{"formula": "orthorhombic BaH₄Mg", "sg": "#36", "case": "temperature: 300 K", "xc": "ML-r2SCAN meta-GGA", "median free path (heat carriers) [nm]": 30.0}
{"formula": "Ba2La2O2Po3", "sg": "C2", "xc": "ML-r2SCAN+rVV10", "distance to the next valence band [eV]": 0.057}
{"formula": "rhombohedral BaMg₃Na₁₄O₄Se₁₄", "sg": "#146", "case": "temperature: 300 K", "xc": "ML-r2SCAN meta-GGA", "tunnelling percent of conductivity": 32.0}
{"formula": "Au2Sb3", "sg": "R-3m", "xc": "ML-r2SCAN meta-GGA", "bulk over shear modulus": 3.55}
{"formula": "triclinic Ag₃As₂BiS₆", "sg": "#2", "xc": "ML-r2SCAN+SOC", "valence spin splitting coefficient α [eV Å]": 0.0000}
{"formula": "ZnHfN2", "sg": "P3m1", "xc": "ML-r2SCAN meta-GGA", "largest shear d [pC/N]": 24.3}
{"formula": "monoclinic Hf₄K₂N₉Ta₂", "sg": "#12", "xc": "ML-r2SCAN+rVV10", "interband ε2 (5 eV)": 4.41}
{"formula": "trigonal B₂Na₃O₁₂V₃", "sg": "#157", "xc": "ML-r2SCAN meta-GGA", "density [g/cm³]": 3.04}